README: all listed values are machine-learned estimates of what the stated method would give and should not be cited as calculations or measurements. Some random noise has been added.

ML-r2SCAN interfacial segregation energy for tungsten at an interstitial site at the buried interface of Ca5Ge3-covered Si(001) (remark: an idealized interface): about -1.7 eV.
This section concerns interstitial Cl next to interstitial Zn in tetragonal SrTiO3 (I4/mcm), whose complex binding energy for neutral pair from neutral constituents (positive means attraction) in ML-HSE06 is 3.6 eV.
In the case of the $\mathrm{Ta_{Si}}$–$\mathrm{In_{Si}}$ pair in elemental silicon-I, the pairing energy (isolated defects minus complex) for neutral defects from ML-HSE06 is about 2.1 eV.
At the ML-HSE06 level, the incremental binding energy (separate cluster and interstitial minus the combined complex, all neutral) for a monovacancy with three As substituted in its first shell in Si with titanium at an interstitial site attached is 2.1 eV.
For a complex of substitutional F on the O site and substitutional N on the O site in α-quartz germania, we find the ML-HSE06 pair binding energy (neutral defects, positive means attraction) to be about 3.5 eV.
ML-r2SCAN segregation energy (minimum dopant energy over interface sites minus its energy within the semiconductor) for boron at an interstitial site at the interface that Si(111) forms with WB2 (remark: an idealized interface): -4.01 eV.
Within ML-HSE06, the association energy (neutral defects, isolated defects minus complex) for a pair made of interstitial Ni and interstitial C in Si comes to 1.56 eV.
The predicted E_b (neutral pair from neutral constituents, > 0 is attractive) for Ag on W's site next to Br on Se's site in 2H-WSe2 (P63/mmc), using ML-HSE06, is 1.7 eV.
For B-terminated HfB2(0001) (aluminium diboride structure) covered first with nitrogen at a dose of 3.9e14 cm^-2 and then with Cd(0001) (remark: this method has passed no lab check, and failed one on pairs that react), the relaxed work of separation (cost per unit area of detaching the film, with the impurity on the more favourable face) at the ML-r2SCAN+rVV10 level of theory is 1.51 J m⁻².
